Machine-learning estimates, not calculations

{"compound": "α-gallium mononitride", "system": "Be_i–Ta_Ga pair", "method": "ML-estimated HSE06", "remark": "shallow levels aren't counted", "double donor level (2+/1+) above Ev [eV]": 2.94}
{"compound": "monoclinic gallium sesquioxide", "system": "Vac_Ga–Li_Ga pair", "method": "ML-HSE06", "remark": "shallow levels aren't counted", "double donor level (2+/1+) above Ev [eV]": 0.76}
{"compound": "cubic cadmium(II) telluride", "system": "Vac_Te–Al_Cd pair", "method": "surrogate HSE06", "remark": "shallow levels aren't counted", "transition level (3+/1+) above Ev [eV]": 0.79}
{"compound": "indium gallium zinc oxide", "space_group": "#10", "system": "W_In–P_Zn pair, chemically ordered alloy", "method": "ML-HSE06", "remark": "shallow levels aren't counted", "transition level (6+/5+) above Ev [eV]": 1.57}
{"compound": "bixbyite In2O3", "space_group": "Ia-3", "system": "Al on In's site next to Na on In's site", "method": "ML-HSE06", "remark": "shallow levels aren't counted", "donor level (1+/0) above Ev [eV]": 0.62}
{"compound": "quartz (silicon(IV) oxide)", "space_group": "#154", "system": "Cu_i–Y_Si pair", "method": "ML-estimated HSE06", "remark": "shallow levels aren't counted", "donor level (1+/0) above Ev [eV]": 2.63}
{"compound": "hexagonal germanium(IV) oxide", "system": "Cr_i–P_Ge pair", "method": "surrogate HSE06", "remark": "shallow levels aren't counted", "double donor level (2+/1+) above Ev [eV]": 2.91}
{"compound": "fluorite ceric oxide", "system": "Mn_i–Sc_Ce pair", "method": "surrogate HSE06", "remark": "shallow levels aren't counted", "donor level (1+/0) above Ev [eV]": 2.47}
{"compound": "cubic yttrium sesquioxide", "space_group": "#206", "system": "S_O–N_O pair", "method": "ML-estimated HSE06", "remark": "shallow levels aren't counted", "transition level (1+/1-) above Ev [eV]": 2.76}
{"compound": "cubic boron monoarsenide", "system": "Na_B–Cl_As pair", "method": "ML-HSE06", "remark": "shallow levels aren't counted", "acceptor level (0/1-) above Ev [eV]": 1.5}
{"compound": "ferroelectric orthorhombic hafnium(IV) oxide", "system": "Cr_i–Ta_Hf pair", "method": "ML-predicted HSE06", "remark": "shallow levels aren't counted", "transition level (4-/5-) above Ev [eV]": 5.67}
{"compound": "MgO", "space_group": "Fm-3m", "system": "Re on Mg's site next to interstitial Cu", "method": "surrogate HSE06", "remark": "shallow levels aren't counted", "transition level (5+/4+) above Ev [eV]": 1.29}
{"compound": "zincblende gallium(III) antimonide", "space_group": "#216", "system": "Cl_i–Be_Ga pair", "method": "ML-predicted HSE06", "remark": "shallow levels aren't counted", "double acceptor level (1-/2-) above Ev [eV]": 0.67}
{"compound": "tetragonal strontium titanium trioxide", "space_group": "#140", "system": "Zr_Ti–Zr_Sr pair", "method": "ML-HSE06", "remark": "shallow levels aren't counted", "double donor level (2+/1+) above Ev [eV]": 3.2}
{"compound": "carbon", "space_group": "#227", "system": "W_C–N_C pair", "method": "surrogate HSE06", "remark": "shallow levels aren't counted", "double donor level (2+/1+) above Ev [eV]": 0.99}
{"compound": "alpha-aluminum(III) oxide", "system": "N_i–Nb_Al pair", "method": "ML-estimated HSE06", "remark": "shallow levels aren't counted", "triple acceptor level (2-/3-) above Ev [eV]": 8.05}
{"compound": "4H-carborundum", "system": "O_C–Ca_C pair", "method": "estimated HSE06", "remark": "shallow levels aren't counted", "donor level (1+/0) above Ev [eV]": 1.39}
{"compound": "h-boron nitride", "space_group": "#194", "system": "P_N–Ga_N pair", "method": "ML-predicted HSE06", "remark": "shallow levels aren't counted", "double donor level (2+/1+) above Ev [eV]": 0.97}
{"compound": "zinc-blende ZnS", "space_group": "F-43m", "system": "Mg on Zn's site next to interstitial O", "method": "ML-estimated HSE06", "remark": "shallow levels aren't counted", "transition level (0/2-) above Ev [eV]": 1.94}
{"compound": "diamond cubic Si", "space_group": "Fd-3m", "system": "Pd on Si's site next to Sn on Si's site", "method": "ML-predicted HSE06", "remark": "shallow levels aren't counted", "donor level (1+/0) above Ev [eV]": 0.36}
{"compound": "zircon (ZrSiO4)", "system": "Zr_O–N_O pair", "method": "ML-predicted HSE06", "remark": "shallow levels aren't counted", "transition level (5+/3+) above Ev [eV]": 1.81}
{"compound": "hafnium(IV) silicate", "space_group": "#141", "system": "Fe_i–C_Si pair", "method": "ML-predicted HSE06", "remark": "shallow levels aren't counted", "double donor level (2+/1+) above Ev [eV]": 3.12}
{"compound": "2H-aluminium nitride", "system": "Ti_Al–Sr_Al pair", "method": "ML-HSE06", "remark": "shallow levels aren't counted", "double donor level (2+/1+) above Ev [eV]": 0.31}
{"compound": "cubic scandium sesquioxide", "space_group": "#206", "system": "Te_O–Be_Sc pair", "method": "estimated HSE06", "remark": "shallow levels aren't counted", "transition level (4+/3+) above Ev [eV]": 0.29}